Surrogate-model predictions

At the ML-predicted r²SCAN+rVV10 level, NiAl(110) grown on Tm$_2$O$_3$(110) (remark: this method failed a lab check: work of separation) shows an interface separation energy of 1.7 J/m².

According to ML-predicted r²SCAN+rVV10, P63/mcm Zr5Al3C(10-10) on Pm-3m Pd3Sn(110) has an interface separation energy of 3.8 J/m².

According to ML-predicted r²SCAN+rVV10, P63/mmc Sr(0001) on Pm-3m YAg(100) has an interface separation energy of 1.7 J/m².

According to ML-predicted r²SCAN+rVV10, hexagonal CdSe(11$\bar{2}$0) grown on ZnP$_2$(001) has an interface separation energy of 1 J/m².

At the ML-predicted r²SCAN+rVV10 level, I4/mcm Cr5B3(112) on P63/mmc Sr(10-11) shows an interface separation energy of 2.5 J/m².

According to ML-predicted r²SCAN+rVV10, TaMoN(001) grown on Fe$_3$O$_4$(100) has an interface separation energy of 2.4 J/m².

According to ML-predicted r²SCAN+rVV10, Im-3m Ir3Ge7(100) on P4/nmm NdSF(001) (remark: this method failed a lab check: work of separation) has an interface separation energy of 1 J/m².

At the ML-predicted r²SCAN+rVV10 level, Sc$_5$Si$_3$(0001) grown on ZrTe(11$\bar{2}$0) shows an interface separation energy of 2.2 J/m².

At the ML-predicted r²SCAN+rVV10 level, Gd$_3$GaO$_6$(110) grown on YBO$_3$(100) shows an interface separation energy of 1.7 J/m².

According to ML-predicted r²SCAN+rVV10, SnO$_2$(101) grown on CaGa$_4$O$_7$(100) has an interface separation energy of 2.2 J/m².

At the ML-predicted r²SCAN+rVV10 level, Pm-3m YAg(110) on P-31m CdAs2O6(10-10) (remark: this method failed a lab check: work of separation) shows an interface separation energy of 4.3 J/m².

According to ML-predicted r²SCAN+rVV10, TiGa$_3$(112) grown on Cu$_3$VS$_4$(110) (remark: this method failed a lab check: work of separation) has an interface separation energy of 1.3 J/m².

According to ML-predicted r²SCAN+rVV10, Fm-3m ZrC(100) on P21/m TaS3(10-2) has an interface separation energy of 1 J/m².

According to ML-predicted r²SCAN+rVV10, Ba$_2$PCl(01$\bar{1}$2) grown on AlP(111)B has an interface separation energy of 0.5 J/m².

At the ML-predicted r²SCAN+rVV10 level, bcc W(110) grown on Ca$_3$SiO(100) (remark: this method failed a lab check: work of separation) shows an interface separation energy of 1.3 J/m².

At the ML-predicted r²SCAN+rVV10 level, LiAlSi(110) grown on Rb$_2$Te(110) shows an interface separation energy of 0.5 J/m².

At the ML-predicted r²SCAN+rVV10 level, hexagonal NbN(10$\bar{1}$1) grown on perovskite CaSnO$_3$(001) (remark: this method failed a lab check: work of separation) shows an interface separation energy of 3.7 J/m².

According to ML-predicted r²SCAN+rVV10, TiIr$_3$(111) grown on ScAs(100) has an interface separation energy of 2.8 J/m².

According to ML-predicted r²SCAN+rVV10, I4/mmm BaO2(110) on F-43m InP(110) has an interface separation energy of 0.5 J/m².

At the ML-predicted r²SCAN+rVV10 level, P63/mmc Pm(0001) on Pm-3m BaMoO3(111) shows an interface separation energy of 3 J/m².

At the ML-predicted r²SCAN+rVV10 level, the YOF(0001)/Cu$_3$Au(111) interface (remark: this method failed a lab check: a work of adhesion's change between two substrates) shows a work of interfacial separation per unit area of 0.4 J/m².

According to ML-predicted r²SCAN+rVV10, F-43m CuI(110) on P3121 BaZnO2(0001) has an interface separation energy of 0.5 J/m².

At the ML-predicted r²SCAN+rVV10 level, Tm(10$\bar{1}$1) grown on V$_3$S(110) shows an interface separation energy of 2.9 J/m².

According to ML-predicted r²SCAN+rVV10, CuSe$_2$(101) grown on PdAs$_2$(100) has an interface separation energy of 0.9 J/m².